Surrogate-model predictions

crystal & space group & case & theory & migration barrier [eV] \\
\hline
silicon carbide & F4̄3m, cubic & diffusion of C-site Bi via C vacancies, 3C, neutral & ML-HSE06 & 5.97 \\
yttrium oxyfluoride & R3̄m, rhombohedral & Ti diffusing interstitially, rhombohedral, +4 charge state & ML-predicted HSE06 & 1.96 \\
cadmium telluride & F4̄3m, cubic & Sn diffusing interstitially, zinc-blende, neutral & ML-estimated HSE06 & 0.64 \\
tantalum nitride & P6̄m2, hexagonal & diffusion of N-site Au via N vacancies, WC-type & estimated r2SCAN & 5.05 \\